These calculated values have been blurred a little, so none is exact

Formula; Case; Method; Remark; Result
aluminium nitride; vacancy–H defect pair (V(N)–H(i)); approximate hybrid DFT (HSE06); -; transition level above valence band (0/-1) 4.48 eV
sapphire (aluminum(III) oxide); C–Cl defect pair (C(O)–Cl(O)); approximate hybrid DFT (HSE06); the host may rearrange around C_O–Cl_O(+3); transition level above valence band (+3/+1) 2.39 eV